orthorhombic NaBaZrF7 [Pnma] by ML-DFT-r2SCAN -> electronic permittivity 2.35
orthorhombic La2TiO5 [Cmc21] by ML-DFT-r2SCAN -> electronic permittivity 4.10
orthorhombic Be2SnO4 [Pmc21] by ML-DFT-r2SCAN -> electronic permittivity 3.53
trigonal Li2Mg2W2O9 [P-3c1] by ML-DFT-HSE06 -> electronic permittivity 3.72
orthorhombic Sr4Lu6O13 [Iba2] by ML-DFT-r2SCAN -> electronic permittivity 3.69
rhombohedral K3Na14GeF21 [R-3] by ML-DFT-HSE06 -> electronic permittivity 1.86
tetragonal Zn6Te5S [P-421m] by ML-DFT-r2SCAN -> electronic permittivity by r2SCAN 7.43
Ba5V2O10 [Cmc21] by ML-DFT-HSE06 -> electronic permittivity 3.37
monoclinic MoTeS [Pm] by ML-HSE06, on the structure from r²SCAN+rVV10 -> electronic permittivity in HSE06 13.6
Lu3O4F [C2/c] by ML-DFT-r2SCAN -> electronic permittivity 3.57
orthorhombic AgInSnTe4 [Pnna] by ML-DFT-r2SCAN -> electronic permittivity by r2SCAN 10.0
triclinic Ba6NaGd8NbO21 [P-1] by ML-DFT-r2SCAN -> electronic permittivity by r2SCAN 4.15